Values estimated by a neural network for possibly hypothetical materials (not simulated directly):

Formula  Theory  Remark  Ideal work of separation [J/m²]
P4/nmm ZrSiS(001) on P63/mmc MoSe2(0001)  ML-r2SCAN+rVV10  this method failed a lab check  0.32
marcasite-type NiSb₂(110)/tetragonal AlGaAs₂(100) [zincblende (110)]  ML-r2SCAN+rVV10  this method failed a lab check  1.06